an ML model of a dielectric-dependent hybrid+SOC predicts that K0.5Na0.5NbO3/SrSnO3 on Sr0.5Ca0.5HfO3(001) (remark: this method failed a lab check) has a valence band discontinuity ΔE$_v$ (positive if higher in the first layer) of 0.82 eV.
an ML model of a dielectric-dependent hybrid+SOC gives the β-Al$_{0.25}$In$_{0.25}$Ga$_{1.5}$O$_3$–β-(Al$_x$Ga$_{1-x}$)$_2$O$_3$ (x = 0.625) heterointerface, (001) orientation, at the in-plane lattice constant of β-Ga$_2$O$_3$ (remark: this method failed a lab check) a valence band discontinuity ΔE$_v$ (positive if higher in the first layer) of 0.20 eV.
an ML model of a dielectric-dependent hybrid+SOC gives β-Ga2O3/β-Al0.25Ga1.75O3 on β-Al1.5Ga0.5O3(010) (remark: this method failed a lab check) a valence band discontinuity ΔE$_v$ (positive if higher in the first layer) of -0.02 eV.
an ML model of a dielectric-dependent hybrid+SOC predicts that KNbO3/BaSn0.5Ge0.5O3 on PrScO3(001) (remark: this method failed a lab check) has a valence band discontinuity ΔE$_v$ (positive if higher in the first layer) of 0.18 eV.
an ML model of a dielectric-dependent hybrid+SOC gives KTaO3/BaSnO3 on Ca0.5Pb0.5SnO3(001) (remark: this method failed a lab check) a valence band discontinuity ΔE$_v$ (positive if higher in the first layer) of 0.41 eV.
an ML model of a dielectric-dependent hybrid+SOC gives the YAl$_x$In$_{1-x}$O$_3$ (x = 0.25)–AgTaO$_3$ heterointerface, (001) orientation, at the in-plane lattice constant of CaTiO$_3$ (remark: this method failed a lab check) a valence band discontinuity ΔE$_v$ (positive if higher in the first layer) of -0.65 eV.
an ML model of a dielectric-dependent hybrid+SOC predicts that LaAl0.5In0.5O3/K0.5Ag0.5NbO3 on KTaO3(001) (remark: this method failed a lab check) has a valence band discontinuity ΔE$_v$ (positive if higher in the first layer) of -0.48 eV.
an ML model of a dielectric-dependent hybrid+SOC predicts that the K$_x$Na$_{1-x}$TaO$_3$ (x = 0.5)–NaTaO$_3$ heterointerface, (001) orientation, at the in-plane lattice constant of Ba$_{0.5}$Pb$_{0.5}$GeO$_3$ (remark: this method failed a lab check) has a valence band discontinuity ΔE$_v$ (positive if higher in the first layer) of 0.11 eV.